Estimates from a network trained on simulations for materials that may not exist

ML-DFT-r2SCAN predicts that LiYCr$_2$O$_8$ (I$\bar{4}$m2, No. 119) has an estimated E$_g$ of 2.39 eV. ML-r²SCAN with HSE06's shift predicts that glassy gallium-antimony-tellurium-selenium (10 at.% Ga, 23 at.% Sb, 21 at.% Te and 46 at.% Se) (remark: a learned potential made the glass; this method failed a lab check) has an estimated band gap energy by the Tauc method of 1.00 eV. ML-DFT-r2SCAN gives Sc$_2$PbGeAs$_4$ (I$\bar{4}$, No. 82) a lattice contribution to the thermal conductivity at 300 K (directional average, single isotope per element, r2SCAN + BTE) of 1.88 W m⁻¹ K⁻¹. ML-DFT-r2SCAN predicts that TiPtGe (F$\bar{4}$3m, No. 216) has a lattice contribution to the thermal conductivity at 300 K (directional average, single isotope per element, r2SCAN + BTE) of 28.6 W m⁻¹ K⁻¹. ML-DFT-r2SCAN predicts that glassy Si$_{32.5}$Y$_4$O$_{48.2}$N$_{15.2}$ (remark: a learned potential made the glass) has an estimated E$_g$ including tail states of 3.70 eV. ML-r²SCAN+rVV10 with HSE06 band edges predicts that Cs$_2$S(001) [Pnma] with a CsCl(110) [Pm$\bar{3}$m] overlayer has a valence band lineup (CsCl measured from Cs$_2$S) of -2.88 eV. ML-PBEsol+SOC gives La6YIn2 (C2/m) an electrical resistivity at 300 K of 147 μΩ·cm. ML-DFT-r2SCAN gives Dy$_2$MnZn$_4$GaPd$_2$ (I4/mmm, No. 139) a ΔE$_f$ of -0.55 eV/atom. ML-DFT-r2SCAN predicts that glassy Si$_{20.8}$B$_{8.2}$La$_{6.8}$O$_{64.2}$ (remark: a learned potential made the glass) has an ε(0) of 7.05. ML-r²SCAN+rVV10 predicts that amorphous Zn53Ti31Sn16 oxide (remark: a learned potential made the glass) has a Young modulus of 109 GPa. ML-r²SCAN+rVV10 with HSE06 band edges gives Pnnm FeAs2(010) on R-3m Ba3As2O8(0001) a valence band lineup (FeAs$_2$ measured from Ba$_3$As$_2$O$_8$) of 0.23 eV. ML-r²SCAN+rVV10 gives Au(111) on a Si-terminated Ti$_3$SiC$_2$(0001) substrate (remark: this method failed a lab check) a reversible work per unit area to separate the interface into two free surfaces of 2.61 J/m². ML-DFT-r2SCAN predicts that the (021) K$_3$LiP$_2$O$_7$ surface (C222$_1$, No. 20) has a surface energy per unit area of 0.44 J/m². ML-r²SCAN+rVV10 predicts that the (20$\bar{1}$) Ce$_3$Pt$_4$Ga$_7$ surface (C2/m, No. 12) has a work function φ of 3.88 eV. ML-DFT-r2SCAN gives the (010) BaLaNb$_2$O$_3$N$_3$ surface (Pm, No. 6) an ionization energy of 4.44 eV. ML-DFT-HSE06 predicts that the F$_{O}$ defect in Cs$_4$Cr$_2$Ag$_{12}$Ge$_3$O$_{20}$ (C2/c, No. 15) (remark: further charges may be stable) has a donor level (+/0) above E$_v$ of 1.16 eV. ML-r²SCAN+rVV10 predicts that Nb$_5$B$_6$(010) [Cmmm] grown on MgTe$_2$(100) [Pa$\bar{3}$] (remark: this method failed a lab check) has a work per unit area to separate the interface into two free surfaces of 2.53 J/m². ML-DFT-r2SCAN predicts that VNi2Ga on AlN(000-1) has an interfacial energy of 2.15 J/m². ML-r²SCAN+rVV10 gives KF(100) [Fm$\bar{3}$m] grown on Mg$_3$BN$_3$(10$\bar{1}$0) [P6$_3$/mmc] (remark: this method failed a lab check) a work per unit area to separate the interface into two free surfaces of 0.71 J/m². an ML model of the study of a defect (r²SCAN, against HSE06's band edges, with one trapped carrier's self-interaction removed) predicts that the Na$_{i}$ defect in Sc$_2$O$_3$ (R$\bar{3}$c, No. 167) (remark: further charges may be stable) has a mid-gap defect formation energy in the most favourable chemical-potential limit of 0.69 eV. ML-DFT-HSE06 predicts that N on S's site in Mg3ZnS4 (P-43m) (remark: further charges may be stable) has an acceptor ionization energy (0/−) of 1.13 eV. ML-DFT-HSE06 gives Al$_2$MgGeO$_6$ (P2$_1$/c, No. 14) a static dielectric constant ε$_0$ of 10.0. ML-DFT-HSE06 gives RuBi$_2$ (C2/m, No. 12) an estimated E$_g$ of 0.00 eV. ML-r²SCAN+rVV10 with HSE06 band edges predicts that BaHI(001) [P4/nmm] with a Rb$_2$PtS$_2$(001) [Immm] overlayer has a valence band lineup (Rb$_2$PtS$_2$ measured from BaHI) of 3.05 eV. an ML model of the study of a defect (r²SCAN, against HSE06's band edges) predicts that the Na$_{i}$ defect in GaTaO$_4$ (P2/c, No. 13) (remark: further charges may be stable) has a mid-gap defect formation energy in the most favourable chemical-potential limit of 2.14 eV. an ML model of a learned potential predicts that glassy Si$_{28.8}$Sc$_{10.1}$O$_{37.9}$N$_{23.2}$ has a mass per unit volume of 2.92 g/cc. ML-r²SCAN with HSE06 band edges gives HfRu on β-Ga2O3(100) (remark: this method failed a lab check) a Φ$_{Bn}$ of 0.14 eV. ML-DFT-r2SCAN predicts that the (001) MgMoO$_4$ surface (P$\bar{1}$, No. 2) has an ionization energy of 7.96 eV. ML-DFT-r2SCAN predicts that Ge as a dilute alloying solute in Hf (P6$_3$/mmc, No. 194) has a solution energy relative to the elemental solute of -0.63 eV. ML-r²SCAN+rVV10 gives amorphous As18S53Se29 (remark: a learned potential made the glass) a formation energy per atom of 0.05 eV/atom. ML-r²SCAN+rVV10 gives Li3WRu2Os2Pt4 (P-3m1) an estimated E$_g$ of 0.00 eV. ML-r²SCAN+rVV10 predicts that the (112) GaAl$_2$Sb$_3$ surface (Imm2, No. 44) has an ionization energy of 4.99 eV.